Rough figures, taken from calculations and perturbed at random

Q: What does approximate HSE give for a Cl atom occupying an O lattice site neighboring a F atom occupying an O lattice site in monoclinic ZrO2?
A: The trap level E_t − E_v (0/2-) is 4.9 eV.